Machine-learning estimates, not calculations

diamond cubic Si (space group Fd-3m), B on Si's site next to Ga on Si's site
functional: ML-estimated HSE06
remark: shallow levels aren't counted
location of ε(0/-1) above the valence band edge: 0.21 eV

wurtzite AlN, nearest-neighbor pair of a Si atom occupying an Al site and substitutional La on the Al sublattice
functional: estimated HSE06
remark: shallow levels aren't counted
location of ε(+1/0) above the valence band edge: 5.33 eV

α-Al2O3, missing Al atom paired with an extra, interstitial O atom
functional: ML-predicted HSE06
remark: shallow levels aren't counted
-2/-3 thermodynamic level (from VBM): 2.96 eV

HfZrO4 (space group Pc), Sc_Zr-V_O pair, an ordered alloy
functional: ML-HSE06
remark: shallow levels aren't counted
-1/-3 level relative to the VBM: 5.34 eV

hexagonal La2O3, nearest-neighbor pair of interstitial H and substitutional P on the La sublattice
functional: ML-predicted HSE06
remark: shallow levels aren't counted
thermodynamic -3/-4 level above the valence band: 5.15 eV

α-quartz SiO2, interstitial F next to interstitial Na
functional: estimated HSE06
remark: shallow levels aren't counted
thermodynamic 0/-2 level above the valence band: 7.52 eV

β-Ga2O3 (space group C2/m), nearest-neighbor pair of sulfur substituting for oxygen and arsenic on the oxygen site
functional: estimated HSE06
remark: shallow levels aren't counted
thermodynamic charge transition level (+3/+1) from the valence band: 1.64 eV

4H-SiC (space group P63mc), Si substituting for C paired with a Zn atom occupying a C site
functional: ML-estimated HSE06
remark: shallow levels aren't counted
transition level above valence band (0/-1): 1.68 eV

SiGe, ordered as zinc blende (the real alloy is random), first-neighbour pair formed by the As-on-Si substitution and the Sr-on-Si substitution
functional: estimated HSE06
remark: shallow levels aren't counted
(+1/0) level measured from the valence band maximum: 0.29 eV

monoclinic ZrO2, nearest-neighbour configuration of substitutional Mg on the Zr site and an interstitial Ni atom
functional: ML-predicted HSE06
remark: shallow levels aren't counted
-1/-2 ionization level above the VBM: 3.72 eV

C-type Sc2O3, complex of S in place of one O atom and a Mn interstitial
functional: surrogate HSE06
remark: shallow levels aren't counted
ε(+5/+3) − E_V: 1.23 eV

wurtzite BeO (space group P63mc), B on Be's site next to interstitial N
functional: ML-estimated HSE06
remark: shallow levels aren't counted
+1/0 level, VBM-referenced: 2.66 eV

polar orthorhombic HfO2, one H atom in an interstitial position in the first coordination shell of the Ag_Hf substitutional defect
functional: surrogate HSE06
remark: shallow levels aren't counted
transition level above valence band (+1/0): 0.67 eV

rock-salt MgO, one C atom in place of a host Mg atom with substitutional Ti on the Mg site as its nearest neighbour
functional: ML-estimated HSE06
remark: shallow levels aren't counted
ε(0/-1) − E_V: 5.22 eV

tungstenite (WS2) (space group P63/mmc), As on W's site next to B on W's site
functional: ML-estimated HSE06
remark: shallow levels aren't counted
E(0/-1) − E_VBM: 0.31 eV

fluorite CeO2, Ag on the Ce sublattice in the first coordination shell of W on the Ce sublattice
functional: surrogate HSE06
remark: shallow levels aren't counted
+1/0 charge-state transition energy above the VBM: 1.09 eV

wurtzite GaN (space group P63mc), Li on Ga's site next to Y on Ga's site
functional: estimated HSE06
remark: shallow levels aren't counted
+1/0 level, VBM-referenced: 0.11 eV

zinc-blende ZnS (space group F-43m), P_S-Be_i complex
functional: estimated HSE06
remark: shallow levels aren't counted
+1/-1 thermodynamic level (from VBM): 3.11 eV

fluorite CaF2, single Ti atom replacing Ca adjacent to substitutional P on the Ca site
functional: ML-HSE06
remark: shallow levels aren't counted
energy of the +3/+2 transition above the valence band top: 3.94 eV

hafnon (HfSiO4), complex of titanium at a silicon site and zirconium substituting for hafnium
functional: surrogate HSE06
remark: shallow levels aren't counted
E(0/-1) − E_VBM: 4.66 eV

2H-MoS2, complex of a Ta_Mo substitution and a Cr_i interstitial
functional: ML-estimated HSE06
remark: shallow levels aren't counted
+1/0 thermodynamic level (from VBM): 1.19 eV

bixbyite In2O3 (space group Ia-3), C on the O site paired with a Cu_i interstitial
functional: surrogate HSE06
remark: shallow levels aren't counted
+1/0 level, VBM-referenced: 2.45 eV

diamond-cubic Ge (space group Fd-3m), Be substituting for Ge and substitutional Al on the Ge site side by side
functional: ML-HSE06
remark: shallow levels aren't counted
transition level above valence band (-1/-2): 0.23 eV

cubic diamond (C), nearest-neighbour configuration of the Cl interstitial and a single Al atom replacing C
functional: ML-HSE06
remark: shallow levels aren't counted
ε(0/-1) referenced to the valence band edge: 4.22 eV